According to ML-r²SCAN, GaMn₂F₈ [P2₁2₁2, no. 18] has an average electron effective mass of 4.7 mₑ.
At the ML-r²SCAN level, Sn₂RuIn₈ [Immm, no. 71] shows an ωp of 4.57 eV.